Co2CdO6 in Cmce, orthorhombic; ML-r2SCAN+U+rVV10 shifted to the HSE06 gap; absorption coefficient at 589 nm from direct transitions 0 per μm
PbGd2Se4 in P2/m, monoclinic; ML-r2SCAN+rVV10 shifted to the HSE06 gap; absorption coefficient at 589 nm from direct transitions 0 per μm